# Estimates from a network trained on simulations for known or invented materials (not first-principles results)

With ML-DFT (r2SCAN), we obtain for Ta as a dilute alloying solute in Sn (tin) (I4₁/amd) a heat of solution from its element of 2.21 eV.
With ML-DFT (r2SCAN), we obtain for Ru as a dilute alloying solute in beta-tungsten a heat of solution from its element of 0.11 eV.
Calculations on a dilute Au solute in Hf (P63/mmc) with ML-DFT (r2SCAN) yield a heat of solution from its element of -0.46 eV.